About these data: all values are estimated by a machine-learned model of the named method and are neither calculated nor measured. Some random noise has been added.

The binding energy obtained with surrogate HSE06 hybrid DFT for the Zn adatom in the first coordination shell of an adsorbed Na atom in 1L-MoS2 (remark: all defects neutral) is 1.75 eV.
The surrogate HSE06 hybrid DFT prediction for the binding energy (positive if they attract) (between neutral defects) of the $\mathrm{C_{Se}}$–$\mathrm{F_{i}}$ center in ZnSe is about 1.7 eV.
Note that the surrogate HSE06 hybrid DFT Eb for neutral defects (positive if bound) for the Cl_{i}–Sc_{i} center in cuprite Cu2O is about 2.3 eV.
The entry for C on O's site next to La on Be's site in wurtzite BeO (P63mc) records the surrogate HSE06 hybrid DFT binding energy (positive if they attract) (between neutral defects) as about 5.9 eV.
The value we adopt for the surrogate HSE06 hybrid DFT binding energy (positive if they attract) (between neutral defects) of the Mo_i-Nb_i associate in ferroelectric orthorhombic hafnium(IV) oxide is about 1.4 eV.
Method: surrogate HSE06 hybrid DFT; property: binding energy of the complex (neutral defects, isolated defects minus complex); structure: a pair made of the vanadium interstitial and a lanthanum substitutional on gallium in wurtzite gallium(III) nitride; value: about 0.84 eV.
Surrogate HSE06 hybrid DFT predicts the Eb (positive if bound) for neutral defects for an O-site vacancy complexed with Li at an interstitial site in monoclinic zirconium oxide to be about 0.7 eV.
The short answer is that the surrogate HSE06 hybrid DFT binding energy (positive if they attract) (between neutral defects) for the Au_i-N_S associate in 2H-WS2 (P63/mmc) is about 1.80 eV.
If you need the association energy (isolated defects minus complex) for neutral pair from neutral constituents for the complex formed by a germanium-on-titanium substitution and hafnium at an interstitial site in rutile titania, surrogate HSE06 hybrid DFT gives about 0.0 eV.
For the Eb (positive if bound) for neutral pair from neutral constituents of the (Mo_i + Mo_i) complex in AlN (aluminum nitride), surrogate HSE06 hybrid DFT yields about 2.92 eV.
